These calculated values have been blurred a little, so none is exact

* alpha-quartz GeO2 in P3121, N_O-Si_Ge pair: approximate HSE06 position of the 0/-1 level above the VBM 3.76 eV
* β-Si3N4, Ti_Si-V_N complex: approximate HSE06 complex binding energy, Ti_Si(-1) + v_N(-2) → Ti_Si–v_N(-3) 1.33 eV